Estimated by a model fitted to DFT

[surrogate r2SCAN+rVV10] tetragonal Ti4O5(101)/marcasite-type OsSb2(010) (remark: this method failed a lab check: work of separation): work per unit area to separate the interface into two free surfaces = 2.46 J m-2
[surrogate r2SCAN+rVV10] cubic ZrB12(111)/hexagonal AuSn(0001): work per unit area to separate the interface into two free surfaces = 2.43 J m-2
[surrogate r2SCAN+rVV10] full-Heusler Co2MnSn(100)/tetragonal FeGa3(101) (remark: this method failed a lab check: work of separation): work per unit area to separate the interface into two free surfaces = 3.6 J m-2
[surrogate r2SCAN+rVV10] F-43m BeS(111)B on R-3m RbYS2(0001): work per unit area to separate the interface into two free surfaces = 0.28 J m-2